Estimated by a model fitted to DFT

Compound & Space group & Case & Theory & Remark & Result \\
\hline
c-indium oxide & - & Ca–Ca defect pair (Ca_In–Ca_In) & ML-estimated HSE06 & shallow levels aren't counted & E(0/−1) - E_VBM 1.18 eV \\
zinc-blende indium phosphide & F-43m, No. 216 & Ag–Mg defect pair (Ag_In–Mg_In) & estimated HSE06 & shallow levels aren't counted & E(−2/−3) - E_VBM 0.95 eV \\
zinc-blende ZnTe & - & F–vacancy defect pair (F_Te–V_Te) & surrogate HSE06 & shallow levels aren't counted & E(+1/−1) - E_VBM 1.58 eV \\
alpha-beryllium oxide & - & Na–Nb defect pair (Na_Be–Nb_Be) & ML-predicted HSE06 & shallow levels aren't counted & E(−1/−2) - E_VBM 8.07 eV \\
4H-silicon carbide & - & Au–vacancy defect pair (Au_Si–V_C) & estimated HSE06 & shallow levels aren't counted & E(0/−1) - E_VBM 1.71 eV \\
α-quartz silica & - & As–F defect pair (As_O–F_i) & estimated HSE06 & shallow levels aren't counted & E(−1/−2) - E_VBM 5.33 eV \\
diamond cubic silicon & Fd-3m, No. 227 & In–Mn defect pair (In_Si–Mn_i) & surrogate HSE06 & shallow levels aren't counted & E(+1/0) - E_VBM 0.84 eV \\
ordered Hf0.5Zr0.5O2 & Pc, No. 7 & Fe–Lu defect pair (Fe_Zr–Lu_Hf), atomically ordered alloy & ML-predicted HSE06 & shallow levels aren't counted & E(+1/0) - E_VBM 0.66 eV \\
cubic scandium oxide & - & Mg–Te defect pair (Mg_Sc–Te_O) & ML-estimated HSE06 & shallow levels aren't counted & E(+1/−1) - E_VBM 2.34 eV \\
β-silicon nitride & P63/m, No. 176 & As–N defect pair (As_Si–N_Si) & ML-estimated HSE06 & shallow levels aren't counted & E(−1/−2) - E_VBM 3.57 eV \\
m-zirconia & - & Si–H defect pair (Si_O–H_i) & ML-HSE06 & shallow levels aren't counted & E(+7/+5) - E_VBM 2.02 eV \\
2H-aluminum nitride & - & Ba–C defect pair (Ba_Al–C_i) & ML-HSE06 & shallow levels aren't counted & E(+3/+1) - E_VBM 1.19 eV \\
IGZO & P2/m, No. 10 & Sr–Co defect pair (Sr_Ga–Co_i), atomically ordered alloy & surrogate HSE06 & shallow levels aren't counted & E(+1/0) - E_VBM 2.38 eV \\
α-alumina & R-3c, No. 167 & C–Cr defect pair (C_O–Cr_i) & ML-estimated HSE06 & shallow levels aren't counted & E(−1/−2) - E_VBM 6.56 eV \\
molybdenite (molybdenum disulfide) & P63/mmc, No. 194 & Mg–H defect pair (Mg_Mo–H_i) & ML-predicted HSE06 & shallow levels aren't counted & E(0/−1) - E_VBM 0.16 eV \\
beta-gallium oxide & C2/m, No. 12 & Mo–N defect pair (Mo_Ga–N_i) & ML-predicted HSE06 & shallow levels aren't counted & E(+3/+2) - E_VBM 0.98 eV \\
antiferrodistortive strontium titanate & - & Ca–Zn defect pair (Ca_Sr–Zn_Sr) & ML-estimated HSE06 & shallow levels aren't counted & E(0/−2) - E_VBM 3.33 eV \\
wurtzite gallium nitride & - & Ag–P defect pair (Ag_Ga–P_N) & ML-estimated HSE06 & shallow levels aren't counted & E(0/−1) - E_VBM 1.3 eV \\
monoclinic hafnium oxide & - & I–Na defect pair (I_O–Na_Hf) & ML-estimated HSE06 & shallow levels aren't counted & E(+6/+4) - E_VBM 0.56 eV \\
anatase TiO2 & I41/amd & B on Ti's site next to Zn on Ti's site & surrogate HSE06 & shallow levels aren't counted & E(0/−1) - E_VBM 1.11 eV \\
tungstenite (tungsten disulfide) & P63/mmc, No. 194 & Be–O defect pair (Be_i–O_i) & ML-HSE06 & shallow levels aren't counted & E(+1/0) - E_VBM 0.06 eV \\
c-boron nitride & - & Ga–Nb defect pair (Ga_B–Nb_B) & ML-estimated HSE06 & shallow levels aren't counted & E(−1/−2) - E_VBM 5.63 eV \\
hexagonal La2O3 & P-3m1 & interstitial C next to interstitial K & ML-HSE06 & shallow levels aren't counted & E(+3/+1) - E_VBM 2.86 eV \\
wurtzite ZnO & P63mc & C on O's site next to interstitial Cu & ML-HSE06 & shallow levels aren't counted & E(+1/0) - E_VBM 1.59 eV \\